Zr3Ni (space group Pmn21) | ML-DFT-r2SCAN | states at Fermi level 1.08 per eV per atom
Ti3Au2 (space group R-3) | ML-DFT-r2SCAN | elastic constant (C12) 112 GPa
Pt2SbTe (space group R3m) | ML-r2SCAN+rVV10 | interband ε2 (5 eV) 6.30
CsAgMoCl6 (space group P312) | ML-r2SCAN+U+rVV10 | electron density of states mass 4.1 m_e
ZnCu3Al9 (space group C2/m) | ML-DFT-r2SCAN | interband ε2 (5 eV) 3.45
CuRh2S4 (space group C2/m) | ML-DFT-r2SCAN | mean interband ε2 from 800 to 2500 nm 16.3
CsAuIn2S4 (space group Fmm2), La on Cs's site | ML-r2SCAN with HSE06 band edges (remark: further charges may be stable) | transition level below conduction band (+1/0) 0.66 eV
YbTiH3 (space group C2221) | ML-DFT-r2SCAN | elastic constant (C12) 41 GPa
Mg2S2Cl3 (space group C2) | ML-r2SCAN+rVV10 | volume 23.2 Å³/atom
BaPd3Zn2 (space group P63mc) | ML-DFT-r2SCAN | elastic constant (C13) 65 GPa
GaTa4Pt4 (space group P2/m) | ML-DFT-r2SCAN | predicted band gap with spin-orbit coupling 0.00 eV
NaCrZr2O6 (space group C2/c) | ML-r2SCAN+U and HSE06 | strongest infrared line's intensity 1545 km/mol
C7H5CoN5O3 (space group P-1) | ML-r2SCAN+rVV10 shifted to the HSE06 gap | refractive index at long wavelengths 1.81
LaSm2V4Ni4O2 (space group Pmm2) | ML-DFT-r2SCAN | universal anisotropy index 0.227
LiNp3InO10 (space group C2/m) | ML-DFT-r2SCAN | ionic permittivity 12.9
MnPt2Cu2Be2Zn (space group P4/mmm) | ML-DFT-r2SCAN | largest atomic moment 3.84 μB
amorphous Hf0.65La0.35O1.305N0.347 | ML-r2SCAN+rVV10 (remark: a learned potential made the glass) | mean bond length 2.264 Å
La6PdSe5 (space group C2/m) | ML-r2SCAN+rVV10 | reflectance (450 nm) 17.5 %
ordered Ti4MnIn1.8Ga1.2 (space group P31m) | ML-DFT-r2SCAN | interband ε2 (1.25 eV) 30.7
Ba6Mn3Sn3Bi3Te19 (space group I4/mmm) | ML-DFT-r2SCAN | cohesive energy with spin-orbit coupling 3.13 eV/atom
SrPtSb (space group I41md) | ML-r2SCAN+rVV10 | density 8.56 g/cm³
O2Ni6As5 (space group I4/mmm) | ML-DFT-r2SCAN | Poisson ratio 0.389
Sr6Ca3LaZr2As12 (space group Pma2) | ML-DFT-r2SCAN | highest plasma frequency 3.56 eV
Co2Si(100) on As2Te3(100), fit 2 | ML-r2SCAN+rVV10 with HSE06 band edges (remark: this method failed a lab check) | hole barrier 0.39 eV
DyPtTe (space group Pnma) | ML-DFT-r2SCAN | colour CIELAB (L*) 71.3
AlGeCu (space group P-6m2) | ML-DFT-r2SCAN | interband ε2 (3 eV) 17.3
MgSrRhPd (space group F-43m) | ML-DFT-r2SCAN | reflectance (650 nm) 61.3 %
Zr3Ni3Al8 (space group Immm) | ML-DFT-r2SCAN | lowest plasmon 16.8 eV
Ra2AsCl (space group R-3m) | ML-r2SCAN+rVV10 shifted to the HSE06 gap | onset of direct absorption at 10 per μm 2.29 eV
CaPtAs (space group I41md) | ML-DFT-r2SCAN | formation energy with spin-orbit coupling -1.12 eV/atom
Nb8ZnSi2Sb4 (space group I-42m) | ML-DFT-r2SCAN | hydrostatic bulk modulus 154 GPa
V3Zn3C (space group Fd-3m) | ML-DFT-r2SCAN | bulk over shear modulus 1.44